ML-r2SCAN meta-GGA predicts that Pa and Te on each other's sites in Pa5Te4 (space group No. 87) (charge: 0) has an energy to exchange two nearby atoms of 2.44 eV.

ML-r²SCAN+rVV10 predicts that CaV2O6(110) (Pbcn) covered by orthorhombic CrB(021) (remark: this method failed a lab check) has a work of separation of 2.24 J/m².

ML-r²SCAN+rVV10 gives BeZn4TeSe4 (space group No. 44) an estimated band gap of 2.00 eV.

ML-r²SCAN+U predicts that the (210) surface of CsMnF3 (space group Pm-3m) (from the bulk band edges) has an ionization energy of 5.05 eV.